Estimates, from a fitted model

Columns: ML-estimated C13 [gigapascals]; ML-estimated atomic volume Ω [Å³/atom]; ML-estimated formation enthalpy [eV/atom]; ML-estimated Debye temperature [kelvin]
SbGaSe4 | 16 28.0 -0.41 180
F2 | 2.7 15.15 -0.22 157
Mn0.36Fe0.64CO3 | 74 10.12 -1.64 496
Dy3Y | 24 31.7 -0.07 184
Al3Rb | 18 26.2 -0.09 306
Ge3Sb4 | 28 27.7 0.03 218
Y2Al2CrCo4 | 78 15.72 -0.34 356
Ti0.8Fe2.2 (P63/mmc) | 90 12.49 -0.20 475
KNaWO4 | 24 16.45 -2.32 280
TeRuO4 | 49 12.82 -1.13 347
Zn2Br | 24 23.6 -0.54 186
Ti0.15Zr0.85 (P63/mmc) | 67 22.4 -0.06 273
La1.83Ca0.17NiO4 | 100 13.36 -3.00 399
Ti0.97B1.97Rh0.03 | 100 8.57 -1.09 1180
GeN | 37 13.80 -0.18 433
CaHgClF2 | 36 18.55 -2.66 221